{"compound": "crystalline Nb3Rh–amorphous ZrO2 interface, interfacial oxygen 2 nm⁻²", "method": "ML-r²SCAN", "remark": "a learned potential made the glass; this method failed a lab check", "WF_eff [eV]": 3.83}